Estimates for ideal, clean interfaces

Formula; Method; Remark; W_sep [J/m²]
trigonal IrGe4(0001)/cubic Mo3Ga(111) interface; ML-predicted r2SCAN+rVV10; -; 3.95
CsCl-type NdCd(111)/fcc Au(111) interface; ML-predicted r2SCAN+rVV10; -; 2.71
trigonal ZrTe2(0001)/tetragonal ZrH2(101) interface; ML-predicted r2SCAN+rVV10; -; 0.8
cubic VH2(110)/delafossite PtCoO2(01-12) interface; ML-predicted r2SCAN+rVV10; -; 3.09
bcc Li(110)/scheelite-type SrZnF4(112) interface; ML-predicted r2SCAN+rVV10; this method failed a lab check: work of separation; 1.77
tetragonal TiAl3(001)/cubic SrO(100) interface; ML-predicted r2SCAN+rVV10; this method failed a lab check: work of separation; 1.5
Cmcm CaTi2O4(021) on I4/m Nb5Te4(110); ML-predicted r2SCAN+rVV10; -; 1.71
cubic LaCd(110)/cubic CoSi2(110) interface; ML-predicted r2SCAN+rVV10; -; 3.22
tetragonal InBi(102)/HfO2(011) (Pbca) interface; ML-predicted r2SCAN+rVV10; this method failed a lab check: work of separation; 0.7
α-CdP2(100)/monoclinic ScAl3N4(010) [wurtzite (11-20)] interface; ML-predicted r2SCAN+rVV10; -; 1.03
Cu(111) on a C54-structured TiSi2(111) substrate; ML-predicted r2SCAN+rVV10; this method has passed no lab check, and failed one on pairs that react; 2.81
Cmcm CrB(010) on P4/nmm SrHCl(001); ML-predicted r2SCAN+rVV10; this method failed a lab check: work of separation; 0.79
cubic Ti2C(100)/rhombohedral Y2C(0001) interface; ML-predicted r2SCAN+rVV10; -; 2.33
D0a TaNi3(010)/cubic LaH2(110) interface; ML-predicted r2SCAN+rVV10; -; 2.6
tetragonal Nb3Si2(100)/orthorhombic TiGe2(111) interface; ML-predicted r2SCAN+rVV10; -; 3.3
rock-salt KF(100)/hexagonal GaS(0001) interface; ML-predicted r2SCAN+rVV10; -; 0.2